CuMgO2 (P21/m, no. 11), (101) slab
functional: ML-r²SCAN
offset of occupied surface levels above the VB edge: 0.21 eV

In7AlAs8 (F-43m), (111) surface
functional: ML-r²SCAN+rVV10
offset of occupied surface levels above the VB edge: 0.51 eV